# Machine-learning estimates for materials that may not exist (not simulated directly)

When CaEuSc12O8N8 [C2] is calculated with ML-DFT-HSE06, the volume is 11.8 Å³ per atom.
We ran ML-DFT-r2SCAN on BaCaZn18Au4 [I4_1/amd] and found that its volume is 16.7 Å³ per atom.
When TbBiO3 [P6_3cm] is calculated with ML-r2SCAN+U, the volume is 16.1 Å³ per atom.
We ran ML-DFT-r2SCAN on PdSO3 [P-43m] and found that its volume is 14.4 Å³ per atom.
We ran ML-DFT-r2SCAN on Rb2Hf9Ir12 [P31m] and found that its volume is 20.3 Å³ per atom.
When Mg2CrNb2O8 [P-1] is calculated with ML-r2SCAN+U, the volume is 11.4 Å³ per atom.
We ran ML-r2SCAN+U on Al18VFeO30 [P-1] and found that its volume is 9.18 Å³ per atom.
We ran ML-DFT-r2SCAN on MoMnNi6 [Pmm2] and found that its volume is 11.4 Å³ per atom.
We ran ML-DFT-r2SCAN on Mg6NbInPd8Au6 [I-4m2] and found that its volume is 16.3 Å³ per atom.
When La2Zr3Ni4 [P2_1/c] is calculated with ML-DFT-r2SCAN, the volume is 19.7 Å³ per atom.
When CrVSe3 [R-3] is calculated with ML-r2SCAN+rVV10, the volume is 19.7 Å³ per atom.
When Li3LuF6 [R-3] is calculated with ML-DFT-r2SCAN, the volume is 11.1 Å³ per atom.
When Cs3MnBr5 [I4/mcm] is calculated with ML-r2SCAN+U+rVV10, the volume is 38.5 Å³ per atom.
We ran ML-DFT-r2SCAN on BaCd [Pm-3m] and found that its volume is 38.2 Å³ per atom.
When SrLuTa7Al2Ge2O27 [C2/c] is calculated with ML-DFT-r2SCAN, the volume is 11.7 Å³ per atom.
We ran ML-DFT-r2SCAN on NiRhY6 [Fmmm] and found that its volume is 26.9 Å³ per atom.